To the reader: each result here is what a machine-learned model estimates the named functional would give, not a calculation or measurement. Some random noise has been added.

For the interface segregation energy for the AuCu3 (relaxed from COD 9013496)/Si(100) interface with a single F interstitial (remark: an idealized interface), the ML-predicted DFT-r2SCAN value is -0.4 eV.
Q: What is the ML-predicted DFT-r2SCAN interface segregation energy (lowest-energy interface site minus semiconductor bulk site) for a single Se atom replacing Si at the interface of Si(111) with an overlayer of W (remark: an idealized interface)? A: about -1.3 eV.
Evaluating the segregation energy (minimum dopant energy over interface sites minus its energy within the semiconductor) for Ge on the Si sublattice at the interface between LaGe (relaxed from COD 7222537) and Si(110) (remark: an idealized interface) with ML-predicted DFT-r2SCAN gives about -0.76 eV.
Entry for Si at a site normally held by Ge at the junction of ZrSi2 (C49) and Ge(110) (remark: an idealized interface): ML-predicted DFT-r2SCAN segregation energy per dopant atom = 0.1 eV.
At the ML-predicted DFT-r2SCAN level, the interface segregation energy (referenced to the dopant inside the semiconductor, negative if the best interface site attracts it) for Ca5Ge3 (relaxed from COD 1525750) on Ge(100) with the P-on-Ge substitution at the interface (remark: an idealized interface) is about -1.8 eV.
Question: For an extra W atom between lattice sites at the Ta5Si3 (relaxed from COD 1528331)/Si(111) interface (remark: an idealized interface), what is the segregation energy (minimum dopant energy over interface sites minus its energy within the semiconductor) in ML-predicted DFT-r2SCAN? Answer: -2.9 eV.
Our ML-predicted DFT-r2SCAN estimate of the interface segregation energy for an interstitial S atom in the interfacial region of Zr3Si2/Ge(110) (remark: an idealized interface) is -1.7 eV.
[ML-predicted DFT-r2SCAN] The segregation energy per dopant atom for a single Cl interstitial in the interfacial region of TaAl3/Si(100) (remark: an idealized interface) is about -1.6 eV.
The short answer is that the ML-predicted DFT-r2SCAN solute segregation energy (energy with the dopant at its preferred interface site less that with it in the semiconductor) for the alpha-FeSi2 (tetragonal)/SiGe(100) heterointerface hosting a single Ga atom replacing Si (remark: an idealized interface) is 0.0 eV.
In this work, the dopant segregation energy (positive if the dopant prefers the semiconductor interior to every interface site) for In substituting for Si at the Si(111) face beneath a layer of ScRu (remark: an idealized interface) at the ML-predicted DFT-r2SCAN level is about -1.7 eV.
ML-predicted DFT-r2SCAN interfacial segregation energy for Sb at a site normally held by Si at the interface of SiGe(100) with an overlayer of a-HfO1.22N0.52 (remark: an idealized interface; a learned potential made the glass): about -0.3 eV.
If you need the minimum segregation energy (interface minus semiconductor interior, at the most favourable site) for Se occupying one Si site located at the Si(100)/ScRh3 boundary (remark: an idealized interface), ML-predicted DFT-r2SCAN gives -1.91 eV.
Q: What is the ML-predicted DFT-r2SCAN dopant segregation energy for Sn substituting for Ge located at the Ge(100)/Ti5Ge3 boundary (remark: an idealized interface)? A: -0.2 eV.
